Compound, Space group, Theory, Refractive index at long wavelengths
KClF2, No. 166, ML-r2SCAN shifted to the HSE06 gap + spin-orbit coupling, 1.541
Na3CdH5, No. 140, ML-r2SCAN shifted to the HSE06 gap, 1.78